Approximate values: calculated results with some random noise added.

Density functional theory with approximate r2SCAN+rVV10 with HSE06 band edges puts the conduction band offset Ec(WSeTe) − Ec(Mo0.5W0.5Te2) for a bilayer with WSeTe on top of MoxW1−xTe2 (x = 0.5) at 0.65 eV.
Approximate r2SCAN+rVV10 with HSE06 band edges conduction band offset Ec(YOBr) − Ec(MoSi2N4) for a bilayer with YOBr on top of MoSi2N4: 1.5 eV.
We report the approximate r2SCAN+rVV10 with HSE06 band edges conduction band offset Ec(PtTeSe) − Ec(WTeSe) for a bilayer with PtTeSe on top of WTeSe as -0.33 eV.
For reference, the approximate r2SCAN+rVV10 with HSE06 band edges conduction band offset Ec(Mo0.5W0.5S2) − Ec(HfSSe) for Mo0.5W0.5S2 on HfSSe is about 0.47 eV.
In the approximate r2SCAN+rVV10 with HSE06 band edges description of PdSe2 on ZrS2, the conduction band offset Ec(PdSe2) − Ec(ZrS2) is 1.46 eV.
If approximate r2SCAN+rVV10 with HSE06 band edges is used for a bilayer with BiTeBr on top of In2Se3-tet, the resulting conduction band offset Ec(BiTeBr) − Ec(In2Se3-tet) is about -1.22 eV.
The conduction band offset Ec(GeI2) − Ec(HfSe3) that approximate r2SCAN+rVV10 with HSE06 band edges assigns to a bilayer with GeI2 on top of HfSe3 is about 1.2 eV.
Here the conduction band offset Ec(BiITe) − Ec(ZrSSe) for a bilayer with BiITe on top of ZrSSe is given by approximate r2SCAN+rVV10 with HSE06 band edges as 0.5 eV.
Entry for a bilayer with In2Se3-tet on top of ZrS3: approximate r2SCAN+rVV10 with HSE06 band edges conduction band offset Ec(In2Se3-tet) − Ec(ZrS3) = 0.61 eV.
